Approximate values from a learned model for real and hypothetical materials:

| Crystal | Functional | Remark | Dens. [g/cm³] |
|---|---|---|---|
| La₀.₅₂Mg₀.₃₆Pb₀.₁₂O₁.₂₆ glass | ML-r²SCAN+rVV10 | a learned potential made the glass | 5.87 |
| amorphous Co55Ni22Y16Si7 | ML-r2SCAN | a learned potential made the glass | 7.42 |
| Sn₀.₅₅In₀.₄₅O₁.₇₇₅ glass | ML-r²SCAN+rVV10 | a learned potential made the glass | 6.73 |
| amorphous Ge34Te26Se40 | ML-r²SCAN+rVV10 | a learned potential made the glass | 4.73 |